Estimated by a model fitted to DFT

1. monoclinic HfO2 [P21/c], W on Hf's site next to interstitial Ni: ML-estimated HSE06 association energy for W_{Hf}²⁺ + Ni_{i}⁺ -> (W_{Hf}–Ni_{i})³⁺ (isolated defects minus complex) -0.25 eV